Neural-network predictions for possibly hypothetical materials (not first-principles results):

## orthorhombic Mg5Ga6O14(110) slab (space group No. 36), from the bulk band edges
ML-HSE results
ionisation energy: 7.8 eV

## monoclinic Sn2P2S6(011) slab (space group No. 14), from the bulk band edges
ML-HSE results
ionisation energy: 6.2 eV

## orthorhombic La2NpN4(011) slab (space group No. 55), from the bulk band edges
ML-r²SCAN results
ionisation energy: 2.9 eV

## pyrochlore Sc2Ge2O7(331) slab, from the bulk band edges
ML-HSE results
ionisation energy: 8.0 eV

## cubic Ba2YSbO6(110) slab (space group No. 225), from the bulk band edges
ML-r²SCAN results
ionisation energy: 6.1 eV

## cubic ordered In0.75Al0.25Sb(100) slab (space group No. 215), from the bulk band edges
ML-r²SCAN+rVV10 results
ionisation energy: 4.6 eV

## trigonal Al2VF9(10-11) slab (space group No. 164), from the bulk band edges
ML-r²SCAN+U results
ionisation energy: 8.8 eV

## BaTiGe3O9 (space group P-6c2), (0001) surface, from the bulk band edges
ML-r²SCAN results
ionisation energy: 4.6 eV

## NaAlPo2 (space group I4/mcm), (100) surface, from the bulk band edges
ML-HSE results
ionisation energy: 5.6 eV

## orthorhombic Ho3GaO6(110) slab (space group No. 36), from the bulk band edges
ML-HSE results
remark: 4f levels left out
ionisation energy: 6.3 eV

## orthorhombic KAgTa2Si4O14(010) slab (space group No. 35), from the bulk band edges
ML-r²SCAN results
ionisation energy: 6.0 eV

## CaYScTe4 (space group P-1), (010) surface, from the bulk band edges
ML-r²SCAN+rVV10 results
ionisation energy: 5.0 eV